A fitted model's guesses for possibly hypothetical materials (not calculations).

ML-hybrid DFT (HSE06) run on O10 Pb1 Sn1 Te2 [P21/c, monoclinic] finished: estimated band gap = 1.97 eV
ML-r²SCAN+rVV10 run on Al1 Fe6 Pd1 V4 [R3m, rhombohedral] finished: estimated band gap = 0.00 eV
ML-DFT (r2SCAN) run on Cr1 Hf3 S6(3-1-21) surface [R-3, rhombohedral] finished: surface energy = 0.66 J/m²
ML-DFT (r2SCAN) run on Fe13Cu18Ir3Rh3 [Amm2] finished: shear modulus = 63 GPa
ML-DFT (r2SCAN) run on a-Al-Ba-Hf-O (cation ratio Al:Ba:Hf = 52:36:12) (remark: a learned potential made the glass) finished: static dielectric constant = 11.8
ML-r²SCAN+rVV10 run on Ba3 Bi7 La2 Sb11 [Cmce, orthorhombic], temperature: 300 finished: mean lattice thermal conductivity with one isotope of each element at 300 K by the Boltzmann equation in r2SCAN = 0.61 W/(m K)
ML-r²SCAN with HSE06 band edges run on C3 Cs3 N4 Sb1 Se3 [Pnma, orthorhombic], nitrogen vacancy (V_N) (remark: further charges may be stable) finished: transition level above valence band (0/-1) = 2.03 eV
ML-r²SCAN with HSE06's shift run on amorphous Hf91Mg9 oxynitride with 49% N (remark: a learned potential made the glass; this method failed a lab check) finished: estimated Tauc gap = 3.26 eV
ML-r²SCAN+rVV10 run on amorphous Sb6As3Ge5S86 (remark: a learned potential made the glass) finished: formation energy = 0.00 eV/atom
ML-DFT (PBEsol) run on Ti4Ta7Zn [P4/mmm] finished: formation energy = 0.04 eV per atom
ML-r²SCAN with HSE06's shift run on amorphous Si64Mg24Zn12 oxide (remark: a learned potential made the glass; this method failed a lab check) finished: estimated Tauc gap = 5.33 eV
ML-r²SCAN+rVV10 run on 2L-PdSSe (remark: this method failed a lab check) finished: work of separation = 0.408 J/m²
ML-r²SCAN+rVV10 run on C14H15In3 [Pm-3m, cubic] finished: estimated band gap = 2.78 eV
ML-DFT (r2SCAN) run on CaPtGa [F-43m] finished: formation energy = -0.76 eV per atom
ML-DFT (r2SCAN) run on a-Al29.9La14.1O35.8N20.1 (remark: a learned potential made the glass) finished: estimated gap with tail states = 2.77 eV
ML-r²SCAN+rVV10 run on HgCdTe2 [P-4m2], (110) surface finished: work function = 4.89 eV
ML-DFT (PBEsol) run on Ca3 Ge10 Y2 [P21/c, monoclinic] finished: shear modulus = 36.8 GPa
ML-r²SCAN+U run on Ge1 O16 W4 Zn4 [I-43d, cubic] finished: electron effective mass = 3.0 electron masses
ML-r²SCAN+rVV10, quasi-harmonic to first order run on Ir1 N1 Ti2 [P63/mmc, hexagonal] finished: mean linear thermal expansion at 300 K by r2SCAN = 7.7 10⁻⁶/K
ML-hybrid DFT (HSE06) run on Ca1 O8 Sc2 Si2 [P-3c1, trigonal] finished: estimated band gap = 6.26 eV
ML-DFT (r2SCAN) run on Ag1 As2 Ca1 [Pnma, orthorhombic] finished: shear modulus = 25.1 GPa
ML-r²SCAN+rVV10 run on cubic Sr3SnO(110)/cubic Ir(110) stack (remark: this method failed a lab check) finished: work of separation = 2.43 J/m²
ML-DFT (r2SCAN) run on Ni3 Pd2 W1 [Cmmm, orthorhombic] finished: mean linear thermal expansion at 300 K = 10.2 ppm/K
ML-HSE06 with spin–orbit coupling run on In0.25Al0.625Ga0.125Sb/Hg0.3125Mg0.6875Se0.1875Te0.8125 heterojunction grown on MgSe0.1875Te0.8125(110) (remark: this method failed a lab check) finished: electron barrier from the first layer into the second = -0.34 eV
ML-r²SCAN+rVV10 run on a-Bi33.2Si6.2Al4.9O27.8N27.8 (remark: a learned potential made the glass) finished: Young's modulus = 62 GPa
ML-r²SCAN and r²SCAN+rVV10 run on B2 Se6 Sr3 [C2/c, monoclinic] finished: electronic permittivity = 4.95
ML-hybrid DFT (HSE06) run on AlS [R-3m], S vacancy (remark: further charges may be stable) finished: transition level above valence band (+1/0) = 0.64 eV
ML-DFT (r2SCAN) run on Pb3Sr on top of amorphous ZrO2, with 7 O/nm² at the interface (remark: a learned potential made the glass; this method failed a lab check) finished: effective work function = 4.39 eV
ML-DFT (r2SCAN) run on BaGdTe2 [P63/mmc] finished: phonon-limited resistivity at 300 K = 57 μΩ cm
ML-r²SCAN with HSE06 band edges run on Cu1 Mg1 P1 [Pnma, orthorhombic], magnesium vacancy (V_Mg), in the growth that favours it most (remark: further charges may be stable) finished: formation energy with Fermi level in mid gap = 0.36 eV
ML-RPBE run on Co1 Mo1(110) surface [Pm-3m, cubic] finished: adsorption energy of CH3 by RPBE = 0.41 eV
ML-DFT (r2SCAN) run on a-Fe-B-N (13 at.% B and 6 at.% N, balance Fe) (remark: a learned potential made the glass) finished: formation energy = 0.04 eV/atom